Machine-learning estimates for known or invented materials (not calculations):

ML-r2SCAN+rVV10 gives 1L Bi2Te3/Zn(10-10) a unrelaxed work of separation of 0.42 J/m². ML-r2SCAN+rVV10 predicts that 1L WS2/Cu(100) has a unrelaxed work of separation of 0.95 J/m². ML-r2SCAN+rVV10 predicts that monolayer TiS3 on TaS2 has a unrelaxed work of separation of 0.30 J/m². ML-r2SCAN+rVV10 gives 1L SnO/1T-TaS2 a unrelaxed work of separation of 0.24 J/m². ML-r2SCAN+rVV10 gives monolayer InSe on Zn(0001) a unrelaxed work of separation of 0.35 J/m². ML-r2SCAN+rVV10 predicts that 1L ZrS3/Mg(0001) has a unrelaxed work of separation of 2.63 J/m². ML-r2SCAN+rVV10 gives 1L WSe2/Ni(111) a unrelaxed work of separation of 1.07 J/m². ML-r2SCAN+rVV10 predicts that monolayer SnS2 on Ni(100) has a unrelaxed work of separation of 5.74 J/m². ML-r2SCAN+rVV10 predicts that 1L GaTe/CoSi2(110) has a unrelaxed work of separation of 0.65 J/m². ML-r2SCAN+rVV10 gives 1L MoTe2/Bi(01-12) a unrelaxed work of separation of 0.36 J/m². ML-r2SCAN+rVV10 gives 1L WSSe (Se side down)/Ir(100) a unrelaxed work of separation of 1.41 J/m². ML-r2SCAN+rVV10 gives monolayer BiOI on AuIn2(111) a unrelaxed work of separation of 0.30 J/m². ML-r2SCAN+rVV10 gives 1L ZrNCl/CuZn(110) a unrelaxed work of separation of 0.28 J/m². ML-r2SCAN+rVV10 predicts that 1L ZrSe3/TaS2 has a unrelaxed work of separation of 0.32 J/m². ML-r2SCAN+rVV10 predicts that 1L PbI2/NiSi2(110) has a unrelaxed work of separation of 0.26 J/m². ML-r2SCAN+rVV10 predicts that 1L MoSSe (S side down)/Fe(110) has a unrelaxed work of separation of 1.65 J/m². ML-r2SCAN+rVV10 gives 1L MoS2/As(01-12) a unrelaxed work of separation of 0.38 J/m². ML-r2SCAN+rVV10 predicts that monolayer WSSe (Se side down) on ZrC(100) has a unrelaxed work of separation of 0.48 J/m². ML-r2SCAN+rVV10 predicts that monolayer MoSSe (S side down) on IrO2(110) has a unrelaxed work of separation of 0.52 J/m². ML-r2SCAN+rVV10 predicts that 1L GeS/Ta(110) has a unrelaxed work of separation of 5.05 J/m². ML-r2SCAN+rVV10 gives 1L WS2/Ru(10-11) a unrelaxed work of separation of 1.58 J/m². ML-r2SCAN+rVV10 gives 1L WSSe (S side down)/Ag(111) a unrelaxed work of separation of 0.65 J/m². ML-r2SCAN+rVV10 predicts that monolayer antimonene on NiSi2(111) has a unrelaxed work of separation of 0.79 J/m². ML-r2SCAN+rVV10 predicts that 1L WS2/Td-MoTe2 has a unrelaxed work of separation of 0.26 J/m². ML-r2SCAN+rVV10 gives 1L TiS3/TaN(100) a unrelaxed work of separation of 3.84 J/m². ML-r2SCAN+rVV10 predicts that 1L SnO/Co(0001) has a unrelaxed work of separation of 1.58 J/m². ML-r2SCAN+rVV10 gives 1L antimonene/Pt(110) a unrelaxed work of separation of 3.27 J/m². ML-r2SCAN+rVV10 gives 1L PdSe2/Ni(100) a unrelaxed work of separation of 3.41 J/m². ML-r2SCAN+rVV10 predicts that 1L Bi2Se3/Zn(10-10) has a unrelaxed work of separation of 0.42 J/m². ML-r2SCAN+rVV10 predicts that 1L MoSe2/IrTe2 has a unrelaxed work of separation of 0.32 J/m². ML-r2SCAN+rVV10 gives 1L ZrSe3/Pt(111) a unrelaxed work of separation of 1.73 J/m². ML-r2SCAN+rVV10 predicts that 1L HfS2/Sc(0001) has a unrelaxed work of separation of 2.69 J/m².